| formula | space group | system | theory | remark | result |
|---|---|---|---|---|---|
| Au2Cu3 | I4/mmm, no. 139 | - | ML-r2SCAN+rVV10, from the Fermi surface | - | direction-averaged plasma frequency 8.14 eV |
| Br4Ca12Cl5H15 | P3m1, no. 156 | - | ML-r2SCAN+rVV10 | - | predicted energy gap 3.10 eV |
| 1L-BiOI/Ti2CCl2 interface | - | - | ML-r2SCAN+rVV10 with HSE06 band edges | this method failed a lab check | electron Schottky barrier -0.04 eV |
| Bi2Se6O21 | Pmn21 | O vacancy | ML-DD-RSH-CAM | further charges may be stable | (1-/0) acceptor level above the valence band 4.30 eV |
| O6Si2Sr | C2/m, no. 12 | - | ML-r²SCAN | - | formation energy from the elements -2.71 eV/atom |
| InAlAs (In content 81.25%)–In0.125Al0.875As0.375Sb0.625 heterointerface on a (110) GaSb substrate | - | - | ML-HSE06+SOC | this method failed a lab check | electron barrier from In0.8125Al0.1875As into In0.125Al0.875As0.375Sb0.625 1.17 eV |
| Au3Ba6Co2Mn | R3m, no. 160 | - | ML-r2SCAN+rVV10 | - | predicted energy gap 0.00 eV |
| marcasite-type CuSe2(010)/half-Heusler VFeSb(110) | - | - | ML-r2SCAN+rVV10 with HSE06 band edges | this method failed a lab check | electron Schottky barrier 0.68 eV |
| HoLi15N13Re3 | I222, no. 23 | - | ML-r²SCAN | - | average electron effective mass 1.87 mₑ |
| Pd5Se4 | P21/c | (11-3) surface | ML-r²SCAN | - | surface energy per unit area 0.61 J m-2 |
| F6Ga3O6RbSe2 | P63mc, no. 186 | - | ML-r²SCAN | - | hole effective mass 14.1 mₑ |
| La2MgO4 | Cmce, no. 64 | - | ML-r²SCAN | - | elastic shear modulus 75 GPa |
| Ge0.18Sb0.31Te0.18S0.33 glass | - | - | ML-r2SCAN with HSE06's shift | a learned potential made the glass; this method failed a lab check | predicted E_Tauc 0.73 eV |
| Mg4Zn3Si3Tc9 | I4/mmm | - | ML-r²SCAN | - | predicted energy gap 0.00 eV |
| Sr0.6Cd0.4O gate dielectric on GaN | - | - | ML-r2SCAN with hybrid band edges | a learned potential made the glass; this method failed a lab check | electron barrier from GaN into Sr0.6Cd0.4O1 -0.31 eV |
| monoclinic SrBi2O4(100) with a trigonal AgScSe2(10-10) overlayer | - | - | ML-r2SCAN+rVV10 with HSE06 band edges | - | hole barrier from AgScSe2 into SrBi2O4 1.27 eV |